Properties predicted by machine learning (not first-principles results):

Calculations on P213 RhSi(100) on Pnma SrCaSi(100) with ML-r2SCAN+rVV10 with HSE06 band edges (remark: this method failed a lab check) yield a φ$_{Bn}$ of 0.55 eV.
With ML-r2SCAN+rVV10 with HSE06 band edges, we obtain for rhombohedral PtCoO$_2$(01$\bar{1}$2)/cubic RuSi(100) (remark: this method failed a lab check) a φ$_{Bn}$ of 0.42 eV.